Values estimated by a neural network for possibly hypothetical materials:

[ML-r2SCAN with HSE06 band edges] TaMg2N3 [C2/m, monoclinic], sulfur at the nitrogen position (S_N), in the growth that favours it most (remark: further charges may be stable): ΔH_f (E_F = E_VBM + E_g/2) = 1.66 eV
[ML-r2SCAN with hybrid band edges] amorphous Bi0.6N0.4O1.9 on Si (remark: a learned potential made the glass; this method failed a lab check): conduction-band offset ΔE_c (insulator relative to the semiconductor) = 0.55 eV
[ML-PBEsol] Au12Mn9Ca3I6Br2 [C222, orthorhombic]: B_0 = 38.3 GPa
[ML-r2SCAN] alpha-chromium, dilute Al impurity: ΔH_sol (elemental solute reference) = -0.40 eV
[ML-r2SCAN] amorphous Y58Sb31Ti11 oxide (remark: a learned potential made the glass): estimated bandgap with tail states = 3.41 eV
[ML-r2SCAN on a learned potential's paths] CuBa2O3 [C2/c, monoclinic], vacancy-mediated oxygen self-diffusion, ion charge: -2, path: the easiest: E_mig = 0.95 eV
[ML-HSE06] Y6Ge2SiTe3 [C2/m]: estimated bandgap energy = 0.00 eV
[ML-r2SCAN+rVV10] Fm-3m TbAs(100) on Im-3m V(100) (remark: this method failed a lab check): work of separation = 2.41 J/m^2
[ML-r2SCAN] Ag8Ni3In4AlSc16 [I4/mmm, tetragonal]: plasma frequency = 2.85 eV
[ML-r2SCAN] a-Hf–Al–Sc–O (19.8 at.% Hf, 10.8 at.% Al, 5.4 at.% Sc and 64 at.% O) (remark: a learned potential made the glass): static dielectric constant ε_0 = 16.4
[ML-r2SCAN+rVV10 with HSE06 band edges] Pm-3m Sc3InN(110) on I-4m2 KGa3(112) (remark: this method failed a lab check): Schottky barrier Φ_n = 0.41 eV
[ML-r2SCAN] RhRu3Y4 [P4/mmm, tetragonal]: plasma frequency = 5.89 eV
[ML-r2SCAN] Fe6Mn8S7O7 [Pmmm, orthorhombic]: plasma frequency = 0.90 eV
[ML-r2SCAN] Ga4RhLaGe2 [P4/mmm, tetragonal], neutral germanium monovacancy (V_Ge), Ge-rich: formation energy E_f = 0.59 eV
[ML-r2SCAN] OHf2Cu10 [P1, triclinic]: estimated bandgap energy = 0.00 eV
[ML-r2SCAN with HSE06 band edges] Mg3WO6 (magnesium tungsten oxide) [No. 148], Sm dopant on a Mg site, in the growth that favours it most (remark: further charges may be stable): ΔH_f (E_F = E_VBM + E_g/2) = -0.13 eV
[ML-HSE06 + spin-orbit coupling] InGaP (56.25% In)/In0.5Al0.3125Ga0.1875P heterostructure on In0.125Ga0.875As(001) (remark: this method failed a lab check): barrier height for electrons going from the first layer to the second layer = 0.17 eV
[ML-r2SCAN with HSE06 band edges] NbGe2 deposited on N-terminated diamond (001) (remark: this method failed a lab check): Schottky barrier Φ_n = 3.25 eV
[an ML model of a dielectric-dependent hybrid + spin-orbit coupling] β-Al0.5In0.5GaO3/β-(Al0.25Ga0.75)2O3 heterostructure on β-Al0.25Ga1.75O3(−201) (remark: this method failed a lab check): barrier height for electrons going from the first layer to the second layer = 0.29 eV
[ML-LDA] Ga18Zn3TaTi6 [P4mm, tetragonal], (101) slab: workfunction = 4.54 eV
[ML-r2SCAN] GaInBa8Te2 [P2/m, monoclinic]: B_0 = 16.0 GPa
[ML-r2SCAN+rVV10] C10H6Cl6N2Zn [P-4b2, tetragonal] (remark: without LO-TO splitting): top zone-centre optical mode = 3290 cm^-1
[ML-r2SCAN+rVV10 with HSE06 band edges] Ti3C2Cl2 contact to single-layer WSi2N4 (remark: this method failed a lab check): Schottky barrier Φ_n = 1.90 eV
[ML-r2SCAN+rVV10] cubic RbI (100)/monoclinic TaON (100) stack (remark: this method failed a lab check): work of separation = 0.43 J/m^2